Estimates for ideal, clean interfaces

Formula  Functional  Ideal work of separation (W_sep) [J/m^2]
hexagonal lanthanum fluoride selenide (10-10)/tetragonal AlInP2 (001) [zincblende (100)] interface  surrogate r²SCAN+rVV10  0.63